Machine-learning estimates, not calculations

formula  method  work of separation [J/m²]
cubic C(111)/WS2(0001) interface  ML-predicted r2SCAN+rVV10  0.6
rock-salt NbN(100)/Ni3Ge(100) interface  ML-predicted r2SCAN+rVV10  3.48
GaAs(111)B/K2PdCl4(100) interface  ML-predicted r2SCAN+rVV10  0.23
Cmcm HfTe5(010) on P4/mmm CoPt(101)  ML-predicted r2SCAN+rVV10  1.04
CaTiO3(001)/SrTa2O6(100) interface  ML-predicted r2SCAN+rVV10  2.26
Fe3C(110)/Ag(100) interface  ML-predicted r2SCAN+rVV10  2.33
AgInSe2(103)/MgPSe3(0001) interface  ML-predicted r2SCAN+rVV10  0.17
Pm-3m MgAg(100) on P21/m ZrTe3(001)  ML-predicted r2SCAN+rVV10  1.09